crystal & method & remark & estimated Tauc bandgap E$_{g}$ [eV] \\
\hline
glassy SiO$_{2}$-B$_{2}$O$_{3}$-ZnO (22 mol% B$_{2}$O$_{3}$ and 6.1 mol% ZnO, balance SiO$_{2}$) & ML-r2SCAN with HSE06's shift & a learned potential made the glass; this method failed a lab check & 7.13 \\